Surrogate-model predictions

Task: estimate the surrogate HSE06 result for Si_Be–Cu_i in alpha-BeO (remark: shallow levels aren't counted).
Answer: transition level above valence band (0/-1) 7.18 eV

Task: estimate the ML-predicted HSE06 result for Fe migration by the vacancy mechanism in Si in Fd-3m (diamond-cubic, on Si's site, paired with a vacancy of Si, charge +1).
Answer: migration barrier 1.4 eV

Task: estimate the ML-predicted HSE06 result for Al_Si–W_Si in sinoite (Si2N2O) (remark: shallow levels aren't counted).
Answer: transition level below conduction band (-1/-2) 0.65 eV

Q: What does ML-HSE06 give for La on Ga's site next to Te on As's site in zinc-blende GaAs in F-43m?
A: The binding energy (positive if they attract) (Fermi level at the valence band's top) is 0.05 eV.